Task: estimate the ML-HSE06 result for a (130) slab of BaBiAgTe₃ (Cmcm) (from the bulk band edges).
Answer: valence band maximum below the vacuum level 4.59 eV

Task: estimate the ML-HSE06 result for a (010) slab of Ga₂SiS₅ (I222) (from the bulk band edges).
Answer: valence band maximum below the vacuum level 7.01 eV

Task: estimate the ML-r²SCAN result for a (100) slab of Ca₂As₂Se₆ (P2₁/c) (from the bulk band edges).
Answer: valence band maximum below the vacuum level 5.68 eV

Q: What does ML-HSE06 give for a (221) slab of Mg₂CdV₂O₈ (Cmce) (from the bulk band edges)?
A: The valence band maximum below the vacuum level is 8.77 eV.